Output of a DFT surrogate for materials that may not exist:

According to ML-r2SCAN, GaAm3O6 (Cmc21) has an average electron effective mass of 15.9 m_0.
At the ML-r2SCAN level, Cr₂Ga₄Bi₂Se₉S₃ (P1̄) shows an average electron effective mass of 2.66 m_0.
According to ML-r2SCAN, RaRhF₆ (R3̄m) has an average electron effective mass of 20.0 m_0.
At the ML-r²SCAN+U level, Sr₃Rh₂O₇ (P3₁) shows an average electron effective mass of 6.0 m_0.
According to ML-r²SCAN+rVV10, RbCuZrSe3 (Cmcm) has an average electron effective mass of 0.69 m_0.
According to ML-r2SCAN, LiSm₂TaTe₄SO₁₇ (C222) has an average electron effective mass of 1.19 m_0.
At the ML-r²SCAN+rVV10 level, Rb2K5S2Cl3 (I4/mmm) shows an average electron effective mass of 0.43 m_0.
At the ML-r2SCAN level, Li₄W₅O₁₇ (P1̄) shows an average electron effective mass of 7.2 m_0.
According to ML-r²SCAN+U, Li₂Mn₅O₁₀ (P1̄) has an average electron effective mass of 3.1 m_0.
At the ML-HSE06 with spin-orbit coupling where it matters, over all directions level, Pb₃TiO₆ (C2/m) shows an average electron effective mass of 0.69 m_0.
At the ML-r²SCAN+rVV10 level, SrFe₂Se₃ (Pm) shows an average electron effective mass of 8.1 m_0.
At the ML-r2SCAN level, Ba₃Ga₂O₆ (I4/mmm) shows an average electron effective mass of 0.40 m_0.
According to ML-r2SCAN, SrHf₇O₁₅ (P1̄) has an average electron effective mass of 3.5 m_0.
At the ML-r²SCAN+rVV10 level, CH4N3Rb (Pnma) shows an average electron effective mass of 1.36 m_0.
According to ML-r2SCAN, RuAs (P2₁3) has an average electron effective mass of 1.75 m_0.
At the ML-r²SCAN+rVV10 level, PBr₅ (C2/m) shows an average electron effective mass of 0.89 m_0.